Neural-network predictions for possibly hypothetical materials:

## Pt2Sn3 on Ge(001)
ML-r2SCAN with HSE06 band edges results
remark: this method failed a lab check
Ec − EF at the interface: 0.69 eV

## VRh/GaN (000-1) metal-semiconductor junction
ML-r2SCAN with HSE06 band edges results
remark: this method failed a lab check
Ec − EF at the interface: 0.63 eV

## TiRu/Si (100) metal-semiconductor junction
ML-r2SCAN with HSE06 band edges results
remark: this method failed a lab check
Ec − EF at the interface: 0.39 eV

## AgZn/AlGaN2 (000-1) metal-semiconductor junction
ML-r2SCAN with HSE06 band edges results
remark: this method failed a lab check
Ec − EF at the interface: 2.75 eV

## Nb2AlC/ZnS (110) metal-semiconductor junction
ML-r2SCAN with HSE06 band edges results
remark: this method failed a lab check
Ec − EF at the interface: 1.14 eV

## Ta5B6/ZnO (10-10) metal-semiconductor junction
ML-r2SCAN with HSE06 band edges results
remark: this method failed a lab check
Ec − EF at the interface: -0.01 eV

## La2Sn5/GaN (000-1) metal-semiconductor junction
ML-r2SCAN with HSE06 band edges results
remark: this method failed a lab check
Ec − EF at the interface: 1.23 eV

## BaSi/c-BN (110) metal-semiconductor junction
ML-r2SCAN with HSE06 band edges results
remark: this method failed a lab check
Ec − EF at the interface: 1.65 eV

## V2Ga5/Si (110) metal-semiconductor junction, with interfacial Pd
ML-r2SCAN with HSE06 band edges results
remark: this method failed a lab check
Ec − EF at the interface: 0.63 eV

## Hf3Si2/ZnO (0001) metal-semiconductor junction
ML-r2SCAN with HSE06 band edges results
remark: this method failed a lab check
Ec − EF at the interface: -0.69 eV

## RhIn/α-Ga2O3 (0001) metal-semiconductor junction
ML-r2SCAN with HSE06 band edges results
remark: this method failed a lab check
Ec − EF at the interface: 1.53 eV

## YB12/InP (110) metal-semiconductor junction
ML-r2SCAN with HSE06 band edges results
remark: this method failed a lab check
Ec − EF at the interface: 0.11 eV

## Ta2Co/GaAs (100) metal-semiconductor junction
ML-r2SCAN with HSE06 band edges results
remark: this method failed a lab check
Ec − EF at the interface: 0.71 eV

## V3Sn/GaN (0001) metal-semiconductor junction
ML-r2SCAN with HSE06 band edges results
remark: this method failed a lab check
Ec − EF at the interface: 0.46 eV

## MoNi3/AlGaN2 (10-10) metal-semiconductor junction
ML-r2SCAN with HSE06 band edges results
remark: this method failed a lab check
Ec − EF at the interface: 1.97 eV

## TiB/GaN (000-1) metal-semiconductor junction
ML-r2SCAN with HSE06 band edges results
remark: this method failed a lab check
Ec − EF at the interface: 0.27 eV

## Ca5Ge3/Si (100) metal-semiconductor junction, with interfacial Sr
ML-r2SCAN with HSE06 band edges results
remark: this method failed a lab check
Ec − EF at the interface: 0.43 eV

## Zn/diamond (111) metal-semiconductor junction
ML-r2SCAN with HSE06 band edges results
remark: this method failed a lab check
Ec − EF at the interface: 4.24 eV

## ScRh on AlAs(001)
ML-r2SCAN with HSE06 band edges results
remark: this method failed a lab check
Ec − EF at the interface: 0.73 eV

## Pd3Pb/Si (100) metal-semiconductor junction
ML-r2SCAN with HSE06 band edges results
remark: this method failed a lab check
Ec − EF at the interface: 0.59 eV

## ScB12/O-terminated diamond (111) metal-semiconductor junction
ML-r2SCAN with HSE06 band edges results
remark: this method failed a lab check
Ec − EF at the interface: 3.18 eV

## ScRh3 on GaSb(110)
ML-r2SCAN with HSE06 band edges results
remark: this method failed a lab check
Ec − EF at the interface: 0.34 eV

## MoIr3/AlGaSb2 (110) metal-semiconductor junction
ML-r2SCAN with HSE06 band edges results
remark: this method failed a lab check
Ec − EF at the interface: 0.38 eV

## YGa/c-BN (110) metal-semiconductor junction
ML-r2SCAN with HSE06 band edges results
remark: this method failed a lab check
Ec − EF at the interface: 2.49 eV